formula & space group & system & theory & remark & result \\
\hline
orthorhombic YMnSi$_{2}$(1 0 2) slab & Pnma & - & ML-r2SCAN & - & work function Φ 3.62 eV \\
tetragonal NaY$_{2}$Sc$_{3}$Hf$_{2}$O$_{12}$ & I4$_{1}$/acd & - & ML-HSE06 & - & predicted energy band gap 5.63 eV \\
Pd8In2Ge & P4/mmm & - & ML-PBEsol & - & resistivity ρ at 300 K 11.4 micro-ohm cm \\
orthorhombic KSnNbO$_{5}$ & Pnma & - & ML-r2SCAN+rVV10 & - & bulk modulus 75 GPa \\
Mg5V5O14 & C2 & - & ML-HSE06 & - & predicted energy band gap 1.90 eV \\
monoclinic LiMgAlSe$_{3}$ & Cm & - & ML-r2SCAN & - & static k value 7.0 \\
orthorhombic Ra$_{3}$Sr$_{4}$O$_{7}$ & Immm & (Ra_Sr + Sr_Ra) defect complex, charge: 0 & ML-r2SCAN & - & energy cost of swapping two nearby atoms -0.15 eV \\
hexagonal YC & P$\bar{6}$m2 & - & ML-PBEsol & - & G 51 GPa \\
monoclinic Ba$_{7}$SrGa$_{32}$O$_{56}$ & C2 & Sr$_{i}$ defect & ML-r2SCAN with HSE06 band edges & further charges may be stable & ε(1+/0) − E$_{v}$ 4.39 eV \\
Fe (110)/Re-terminated ReB$_{2}$ (0001) interface & - & - & ML-r2SCAN+rVV10 & this method failed a lab check & work of separation 5.27 J m-2 \\
BaSr7Cu2Co6O24 & Amm2 & neutral O vacancy, O-rich & ML-r2SCAN+U & - & E$_{form}$ -0.17 eV \\
NbO on Si (111) & - & - & ML-r2SCAN & - & energy per unit interface area -0.48 J m-2 \\
monoclinic Ge$_{2}$TeS$_{6}$ & P2$_{1}$/c & - & ML-r2SCAN+rVV10 & - & conduction-band effective mass 0.87 m_e \\
AlYHfO$_{x}$N$_{y}$ glass (Al:Y:Hf = 78:13:9, O:N = 56:44) & - & - & ML-r2SCAN with HSE06's shift & a learned potential made the glass; this method failed a lab check & predicted band gap energy by the Tauc method 4.19 eV \\
LiIn & Fd-3m & (100) surface & ML-RPBE & - & energy of adsorption of OH (GGA-RPBE) -1.14 eV \\
Pm-3m LaPb3(100) on Pm-3m BaSnO3(100), fit 2 & - & - & ML-r2SCAN+rVV10 & this method failed a lab check & work of separation 2.31 J m-2 \\